formula & space group & method & maximum integrated spin magnetization within an atomic sphere [Bohr magnetons] \\
\hline
Ba$_{2}$Fe$_{2}$GeO$_{7}$ & P2$_{1}$ & ML-r2SCAN+U & 3.7 \\
NbCo$_{3}$Pd$_{5}$Rh & R$\bar{3}$m & ML-r²SCAN & 2.2 \\
tetragonal ClRh₆Cu & P4/mmm, no. 123 & ML-r²SCAN & 0.5 \\
CuRh$_{3}$Ir$_{4}$ & C2/m & ML-r²SCAN & 0.4 \\
MnNi$_{4}$Sn & C2/m & ML-r²SCAN & 3.6 \\
Cs$_{2}$NaCrH$_{6}$ & P$\bar{3}$m1 & ML-r²SCAN & 2.2 \\
GaLaCu$_{2}$O$_{5}$ & P4/mmm & ML-r²SCAN & 0.6 \\
Y$_{4}$CoRh$_{3}$ & I4/mmm & ML-r²SCAN & 1.6 \\